Machine-learning estimates, not calculations

| formula | functional | work per unit area to separate the interface into two free surfaces [J/m2] |
|---|---|---|
| Cr3C2(001) (Pnma)/Ra(110) (Im-3m) stack | surrogate r2SCAN+rVV10 | 1.6 |